Estimates for ideal, clean interfaces

Formula  Method  Remark  Work of separation [J/m²]
hexagonal vanadium aluminum carbide (0001) deposited on cubic rubidium chloride (100)  ML-estimated r²SCAN+rVV10  this method failed a lab check: work of separation  0.48